However they are worded, all statements below give machine-learned estimates of the named method's results, not calculations or measurements. Some random noise has been added.

Evaluating the pair binding energy (neutral charge states, negative if unbound) for a complex of an empty As lattice site and Nb at an interstitial site at nearest-neighbour separation in zinc-blende AlAs with ML-predicted HSE06 gives 2.4 eV.
The ML-predicted HSE06 value of the binding energy (separated minus paired, all defects neutral) for the 1NN complex of the Pd interstitial with the Au interstitial in ZrSiO4 is 3.0 eV.
Within the ML-predicted HSE06 approximation, the pairing energy (isolated neutral defects minus neutral pair, positive if bound) for the 1NN complex of the Si_Se substitutional defect with Sb occupying one Se site in monolayer WSe2 takes the value about 1.2 eV.
In this work, the binding energy (drop in energy from two distant neutral defects to one neutral pair) for the 1NN complex of Bi at a site normally held by O with interstitial Ru in CeO2 (Fm-3m) at the ML-predicted HSE06 level is about 1.35 eV.
For a single B interstitial immediately neighbouring the O_i defect in HfO2 (Pca21), the pair dissociation energy (energy needed to split the neutral pair into isolated neutral defects) at the ML-predicted HSE06 level of theory is about 5.3 eV.
In the case of a pair of adjacent defects in rutile GeO2 comprising the Sb-on-O substitution and an interstitial F atom, the binding energy (energy released when two neutral defects form a neutral pair) from ML-predicted HSE06 is about 2.87 eV.
The defect binding energy (pair and separate parts all uncharged, positive means bound) that ML-predicted HSE06 assigns to a pair of adjacent defects in CdTe comprising vanadium at an interstitial site and the N interstitial is 4.88 eV.
The pairwise binding energy obtained with ML-predicted HSE06 for the Sc_i defect immediately neighbouring Ti at an interstitial site in polar orthorhombic HfO2 (remark: all defects neutral) is 0.4 eV.
Based on ML-predicted HSE06, the pair binding strength (energy by which the neutral pair lies below its separate neutral constituents) for a single Ag atom replacing Si next to an extra Li atom between lattice sites in α-quartz SiO2 is estimated at 5.6 eV.
The predicted pairwise binding energy for the nearest-neighbour configuration of a single F interstitial and Cl substituting for S in bulk 2H-WS2 (remark: all defects neutral), using ML-predicted HSE06, is 1.56 eV.
As for a complex of a single Mg vacancy and the Pd_i defect at nearest-neighbour separation in MgO, the pair stabilization energy (energy saved by combining two neutral defects into a neutral complex) with ML-predicted HSE06 comes out at about 7.6 eV.
In the case of the W_Si substitutional defect next to an extra H atom between lattice sites in Si2N2O (Cmc21), the pair binding energy (neutral charge states, negative if unbound) from ML-predicted HSE06 is 4.4 eV.
System: the Ru interstitial with Bi at a site normally held by As as its nearest neighbour in BAs (F-43m) (remark: all defects neutral); functional: ML-predicted HSE06; pair binding energy: 0.32 eV.
Turning to the nearest-neighbour pair of the Se vacancy and substitutional Re on the W site in WSe2 (P63/mmc), the ML-predicted HSE06 binding energy (energy released when two neutral defects form a neutral pair) amounts to 0.67 eV.
Modelling H at a site normally held by O immediately neighbouring the V_O defect in hafnon, HfSiO4 (remark: all defects neutral) with ML-predicted HSE06, one finds that the defect-defect binding energy is 1.6 eV.
In the case of ZrSiO4 (I41/amd) containing the V_O defect and one Ca atom in place of a host Si atom as nearest neighbours (remark: all defects neutral), the binding energy from ML-predicted HSE06 is 7.8 eV.
The ML-predicted HSE06 data give the pair binding strength (energy by which the neutral pair lies below its separate neutral constituents) for interstitial Ru captured by a vacant As site in zinc-blende BAs as 5.1 eV.
